## HoNiSb(100) (F-43m)/CaCrO4(100) (I41/amd) junction
ML-r²SCAN+rVV10 results
remark: this method failed a lab check
ideal work of separation (W_sep): 1.4 J m⁻²

## Fm-3m Ar(110) on P-4m2 AlGaAs2(100) [zincblende (110)], fit 4
ML-r²SCAN+rVV10 results
remark: this method failed a lab check
ideal work of separation (W_sep): 0.1 J m⁻²

## LaNi2(100) (Fd-3m)/PtSn(10-10) (P63/mmc) junction
ML-r²SCAN+rVV10 results
remark: this method failed a lab check
ideal work of separation (W_sep): 2.6 J m⁻²

## P63/mmc NiSb(0001) on Cmc21 HfGeTe4(010)
ML-r²SCAN+rVV10 results
remark: this method failed a lab check
ideal work of separation (W_sep): 1.4 J m⁻²

## La2O3(0001) (P-3m1)/NaRhO2(10-14) (R-3m) junction, lattice match 2
ML-r²SCAN+rVV10 results
remark: this method failed a lab check
ideal work of separation (W_sep): 1.2 J m⁻²

## RhSi(100) (P213)/Ca2Sn(100) (Pnma) junction
ML-r²SCAN+rVV10 results
remark: this method failed a lab check
ideal work of separation (W_sep): 1.7 J m⁻²

## HgI2(001) (P42/nmc)/Ti2GaN(10-10) (P63/mmc) junction
ML-r²SCAN+rVV10 results
remark: this method failed a lab check
ideal work of separation (W_sep): 0.7 J m⁻²

## ZrAl3(001) (I4/mmm)/ScAlN2(010) (Pmc21) [wurtzite (10-10)] junction, lattice match 2
ML-r²SCAN+rVV10 results
remark: this method failed a lab check
ideal work of separation (W_sep): 2.2 J m⁻²

## Sc2C(0001) (P-3m1)/MgSiN2(100) (Pna21) junction
ML-r²SCAN+rVV10 results
remark: this method failed a lab check
ideal work of separation (W_sep): 2.7 J m⁻²

## P63/m Ti3Se4(11-20) on F-43m GaP(110)
ML-r²SCAN+rVV10 results
remark: this method failed a lab check
ideal work of separation (W_sep): 0.7 J m⁻²

## Ti2GaN(0001) (P63/mmc)/ScGe2(010) (Cmcm) junction, lattice match 3
ML-r²SCAN+rVV10 results
remark: this method failed a lab check
ideal work of separation (W_sep): 5.1 J m⁻²

## Sc2C(01-11) (P-3m1)/AlGa3N4(010) (Cm) [wurtzite (11-20)] junction
ML-r²SCAN+rVV10 results
remark: this method failed a lab check
ideal work of separation (W_sep): 2.6 J m⁻²

## C2/c Lu2SiO5(10-1) on Pa-3 MgTe2(100)
ML-r²SCAN+rVV10 results
remark: this method failed a lab check
ideal work of separation (W_sep): 0.8 J m⁻²

## FeAl3Si2(100) (Pbcn)/InN(11-20) (P63mc) junction
ML-r²SCAN+rVV10 results
remark: this method failed a lab check
ideal work of separation (W_sep): 2.8 J m⁻²

## Pt(111) (Fm-3m)/Cu3NbS4(110) (P-43m) junction
ML-r²SCAN+rVV10 results
remark: this method failed a lab check
ideal work of separation (W_sep): 1.7 J m⁻²

## ZnS(110) (F-43m)/BeSe(100) (F-43m) junction
ML-r²SCAN+rVV10 results
remark: this method failed a lab check
ideal work of separation (W_sep): 0.6 J m⁻²

## AlInP2(112) (P-4m2) [zincblende (110)]/CdSe(10-10) (P63mc) junction
ML-r²SCAN+rVV10 results
remark: this method failed a lab check
ideal work of separation (W_sep): 0.6 J m⁻²

## PbTi3O7(001) (P21/m)/InGaAs2(100) (P-4m2) [zincblende (110)] junction
ML-r²SCAN+rVV10 results
remark: this method failed a lab check
ideal work of separation (W_sep): 0.6 J m⁻²

## P6222 NbGe2(0001) on Fm-3m Cu(111), fit 2
ML-r²SCAN+rVV10 results
remark: this method failed a lab check
ideal work of separation (W_sep): 3.2 J m⁻²

## BaS(100) (Fm-3m)/GdTaO4(001) (P2/c) junction
ML-r²SCAN+rVV10 results
remark: this method failed a lab check
ideal work of separation (W_sep): 0.7 J m⁻²

## Mg2Sn(111) (Fm-3m)/Ba2ZnO3(001) (C2/c) junction
ML-r²SCAN+rVV10 results
remark: this method failed a lab check
ideal work of separation (W_sep): 1.1 J m⁻²

## YSi2(10-10) (P6/mmm)/Al2O3(01-12) (R-3c) junction, lattice match 2
ML-r²SCAN+rVV10 results
remark: this method failed a lab check
ideal work of separation (W_sep): 0.9 J m⁻²

## AuSn4(010) (Ccce)/TaB(010) (Cmcm) junction
ML-r²SCAN+rVV10 results
remark: this method failed a lab check
ideal work of separation (W_sep): 3.4 J m⁻²

## MoP(10-10) (P-6m2)/Bi2Se3(0001) (R-3m) junction
ML-r²SCAN+rVV10 results
remark: this method failed a lab check
ideal work of separation (W_sep): 0.3 J m⁻²